Estimated by a model fitted to DFT

Calculations on P4/mmm FePd(001) on Pnma NiSi(111) with surrogate r2SCAN+rVV10 yield a work of separation of 4.25 J/m². Calculations on a film of Ti3AlN (100) on V3Si (100) with surrogate r2SCAN+rVV10 yield a work of separation of 3.43 J/m². Calculations on P63/mmc Ta2GaC(0001) on I-4 Cu2ZnSnS4(100) with surrogate r2SCAN+rVV10 (remark: this method failed a lab check: work of separation) yield a work of separation of 3.07 J/m². With surrogate r2SCAN+rVV10, we obtain for a film of TaSe3 (001) on LaH2 (110) a work of separation of 1.69 J/m².